Estimates for ideal, clean interfaces

| formula | functional | remark | work of separation (WoS) [J/m^2] |
|---|---|---|---|
| I4/mmm MoSi2(110) on Fm-3m BaO(100) | ML-predicted r2SCAN+rVV10 | this method failed a lab check: work of separation | 1.1 |
| TiGa<sub>3</sub> (112) on Sr<sub>3</sub>P<sub>2</sub>O<sub>8</sub> (01-15) | ML-predicted r2SCAN+rVV10 | this method failed a lab check: work of separation | 1 |
| NdTe (100) on RbN<sub>3</sub> (001) | ML-predicted r2SCAN+rVV10 | this method failed a lab check: work of separation | 0.6 |
| GaSb (111)A on cubic CuI (111)A | ML-predicted r2SCAN+rVV10 | - | 0.5 |
| NbTe<sub>4</sub> (100) on AgScSe<sub>2</sub> (0001) | ML-predicted r2SCAN+rVV10 | this method failed a lab check: work of separation | 0.8 |
| InGaSb<sub>2</sub> (001) [zincblende (100)] on ZnRh<sub>2</sub>O<sub>4</sub> (100) | ML-predicted r2SCAN+rVV10 | - | 2.2 |
| MoO<sub>3</sub> (100) on HfPdSn (110) | ML-predicted r2SCAN+rVV10 | - | 2.1 |
| In (101) on InVO<sub>4</sub> (011) | ML-predicted r2SCAN+rVV10 | this method failed a lab check: work of separation | 0.8 |
| Im-3m Ta(110) on P-3m1 SrMg2Sb2(10-11) | ML-predicted r2SCAN+rVV10 | this method failed a lab check: work of separation | 1.6 |
| Sr (0001) on Ta (111) | ML-predicted r2SCAN+rVV10 | - | 2 |
| TaSb<sub>2</sub> (20-1) on Ta (100) | ML-predicted r2SCAN+rVV10 | - | 2.8 |
| PbBrF (001) on BP (100) | ML-predicted r2SCAN+rVV10 | - | 0.3 |
| Ir<sub>2</sub>Si (001) on Rb<sub>2</sub>PtC<sub>2</sub> (10-10) | ML-predicted r2SCAN+rVV10 | this method failed a lab check: work of separation | 0.7 |
| NiAl (110) on TiW (110) [bcc (110)] | ML-predicted r2SCAN+rVV10 | - | 4 |
| Fd-3m Pd13Te3(111) on Fm-3m Ag(100) | ML-predicted r2SCAN+rVV10 | - | 2.4 |
| TaB<sub>2</sub> (10-12) on CaBr<sub>2</sub> (010) | ML-predicted r2SCAN+rVV10 | this method failed a lab check: work of separation | 0.8 |